Estimated by a model fitted to DFT

gold(111)/Co2FeAl(110) interface; ML-predicted r2SCAN+rVV10; work of interfacial separation: 3.04 J/m^2
sodium bromide (100)/AlO2H(100) interface; ML-predicted r2SCAN+rVV10; work of interfacial separation: 0.46 J/m^2